Surrogate-model predictions (not first-principles results):

amorphous Si90Ge10 oxynitride with 40% N / ML-r2SCAN with HSE06's shift (remark: a learned potential made the glass; this method failed a lab check) / refractive index at 633 nm 1.721
a-Li-Ti-Ca-O (cation ratio Li:Ti:Ca = 82:10:8) / ML-r2SCAN with HSE06's shift (remark: a learned potential made the glass; this method failed a lab check) / refractive index at 633 nm 1.753
amorphous Ga65Zr26Ba9 oxide / ML-r2SCAN with HSE06's shift (remark: a learned potential made the glass; this method failed a lab check) / refractive index at 633 nm 1.933
amorphous Ta48Si43Ga9 oxide / ML-r2SCAN with HSE06's shift (remark: a learned potential made the glass; this method failed a lab check) / refractive index at 633 nm 1.782
amorphous yttrium silicon zirconium oxide (Y0.61Si0.22Zr0.17O1.695) / ML-r2SCAN with HSE06's shift (remark: a learned potential made the glass; this method failed a lab check) / refractive index at 633 nm 1.926
amorphous Ni95Sb5 oxide / ML-r2SCAN with HSE06's shift (remark: a learned potential made the glass; this method failed a lab check) / refractive index at 633 nm 2.043
amorphous indium silicon tin tungsten oxide (In0.67Si0.2Sn0.08W0.05O1.715) / ML-r2SCAN with HSE06's shift (remark: a learned potential made the glass; this method failed a lab check) / refractive index at 633 nm 1.969
amorphous S57Hf43 oxide / ML-r2SCAN with HSE06's shift (remark: a learned potential made the glass; this method failed a lab check) / refractive index at 633 nm 1.741
amorphous tantalum lanthanum germanium oxide (Ta0.6La0.24Ge0.16O2.18) / ML-r2SCAN with HSE06's shift (remark: a learned potential made the glass; this method failed a lab check) / refractive index at 633 nm 2.025
a-Si-Mg-O (cation ratio Si:Mg = 83:17) / ML-r2SCAN with HSE06's shift (remark: a learned potential made the glass; this method failed a lab check) / refractive index at 633 nm 1.496
amorphous Sn53Sb47 oxide / ML-r2SCAN with HSE06's shift (remark: a learned potential made the glass; this method failed a lab check) / refractive index at 633 nm 2.069
a-Hf36.6Ti2.8O24.9N35.8 / ML-r2SCAN with HSE06's shift (remark: a learned potential made the glass; this method failed a lab check) / refractive index at 633 nm 2.571